BiF5Zn in P21/c was studied in ML-r²SCAN, where its gap to the next-higher conduction band equals 0.22 eV.
Within ML-r²SCAN+rVV10, N30H28Se2 in P-1 is found to have a gap to the next-higher conduction band of 0.40 eV.
Within ML-r²SCAN, Ca24Mg7S34Y2 in P-6m2 is found to have a gap to the next-higher conduction band of 0.03 eV.
Within ML-r²SCAN, As5Bi3Cs2O18 in C2/c is found to have a gap to the next-higher conduction band of 0.06 eV.
AgMg4O12P3 in I-42d was studied in ML-r²SCAN, where its gap to the next-higher conduction band equals 2.08 eV.
Ac4AuKO8 in P-1 was studied in ML-r²SCAN, where its gap to the next-higher conduction band equals 2.58 eV.
Y2Ti3O9 in P-1 was studied in ML-r²SCAN, where its gap to the next-higher conduction band equals 0.07 eV.
Within ML-r²SCAN+rVV10, C22H40N10O8 in P-1 is found to have a gap to the next-higher conduction band of 0.11 eV.
Within ML-r²SCAN, Ag4AsBrF10Pt in I41md is found to have a gap to the next-higher conduction band of 0.81 eV.
GaLi3S3 in P21/c was studied in ML-r²SCAN, where its gap to the next-higher conduction band equals 0.05 eV.
Y2WO6 in P212121 was studied in ML-r²SCAN, where its gap to the next-higher conduction band equals 0.00 eV.
Within ML-r²SCAN+rVV10, C4H6BrLiO2 in Pca21 is found to have a gap to the next-higher conduction band of 0.01 eV.
InCu5S3 in Pmma was studied in ML-r²SCAN, where its gap to the next-higher conduction band equals 0.34 eV.
Within ML-r²SCAN, Ba2YScO5 in Cmc21 is found to have a gap to the next-higher conduction band of 0.37 eV.
C16H24Ga2As2 in P-1 was studied in ML-r²SCAN+rVV10, where its gap to the next-higher conduction band equals 0.10 eV.
Within ML-r²SCAN+rVV10, AlInSr2Te5 in P21 is found to have a gap to the next-higher conduction band of 0.10 eV.